CoAlCrO4 (space group P4_122), at a temperature of 300 K by ML-r2SCAN+U → median mean free path (MFP) of heat-conducting phonons 170 nm
CoGaON (space group Pca2_1), at a temperature of 300 K by ML-DFT-r2SCAN → median mean free path (MFP) of heat-conducting phonons 178 nm
Y2O2S (space group Cmc2_1), at a temperature of 300 K by ML-r2SCAN+rVV10 → median mean free path (MFP) of heat-conducting phonons 39 nm
Fr4CdNi3F12 (space group R-3m), at 300 K by ML-r2SCAN+U → median mean free path (MFP) of heat-conducting phonons 23 nm